Learned estimates of DFT results for real and hypothetical materials:

We ran ML-r2SCAN+rVV10 with HSE06 band edges on the cubic NaI(100)/cubic Si(100) interface, fit 2 and found that its valence-band edge of NaI above that of Si is -2.2 eV.

When the RhO2/AlGaN2(10-10) metal-semiconductor junction is calculated with ML-r2SCAN with HSE06 band edges (remark: this method failed a lab check), the barrier height ΦBn is 2.6 eV.

We ran ML-r2SCAN on a (10-13)-oriented NbNiIr surface (P63/mmc, #194) and found that its γ_surf is 2.5 J/m^2.

We ran ML-r2SCAN on Rb2Mn3S4 (Ibam, #72) (remark: without LO-TO splitting) and found that its highest Γ-point phonon frequency is 328 1/cm.

We ran ML-r2SCAN with HSE06 band edges on interstitial H in Ag2InGaO4 (P-3m1) (in the growth that favours it most) (remark: further charges may be stable) and found that its E_form (EF at midgap) is 0.9 eV.

When Au9SnBi2 (P-1, #2) is calculated with ML-r2SCAN, the Drude plasma frequency is 4.5 eV.

We ran ML-r2SCAN on a (103)-oriented HgGaAlSiAs4 surface (I-4, #82) and found that its γ_surf is 0.7 J/m^2.

We ran ML-r2SCAN on amorphous SiO2/HfO2 with an oxide layer of 75% Lu and 25% In (remark: a learned potential made the glass; this method failed a lab check; the HfO2 is largely crystalline) and found that its ΔVt is -0.19 V.

We ran ML-r2SCAN on Sr3TiAl3P3N11 (P21/c, #14) and found that its static εr is 13.

We ran ML-r2SCAN on a (121)-oriented Ni4Pt surface (I4/m, #87) and found that its vacuum work function is 5.0 eV.

When the La2Ni3/CdTe(110) metal-semiconductor junction is calculated with ML-r2SCAN, the interface energy is -1.3 J/m^2.

When crystalline Ti3HfN4 on a-ZrO2 is calculated with ML-r2SCAN (remark: a learned potential made the glass; this method failed a lab check), the gate electrode EWF is 3.6 eV.